According to ML-DFT (r2SCAN), trigonal Li2Fe2Ru2O9 [#158] has a bulk modulus B_0 of 168 GPa.
According to ML-DFT (r2SCAN), orthorhombic MgZnGa4 [#63] has a bulk modulus B_0 of 62 GPa.
At the ML-DFT (r2SCAN) level, Ca3Y5 [P-4m2] shows a bulk modulus B_0 of 29.4 GPa.
According to ML-DFT (r2SCAN), monoclinic MgZn4Ga5 [#12] has a bulk modulus B_0 of 65 GPa.
According to ML-DFT (r2SCAN), tetragonal Sr2NiPd3Zn4 [#123] has a bulk modulus B_0 of 78 GPa.
At the ML-r2SCAN+rVV10 level, Mg2ZnO3 [Imm2] shows a bulk modulus B_0 of 134 GPa.
At the ML-r2SCAN+rVV10 level, Be3Bi2P4 [P1] shows a bulk modulus B_0 of 66 GPa.
At the ML-DFT (r2SCAN) level, Zr2PdAu [P42/nmc] shows a bulk modulus B_0 of 145 GPa.